Surrogate-model predictions

Calculations on a W_Hf-Sr_Hf pair in HfO2 [Pca2_1, #29] with ML-hybrid DFT (HSE06) (remark: shallow levels aren't counted) yield a transition level above valence band (0/-1) of 3.42 eV.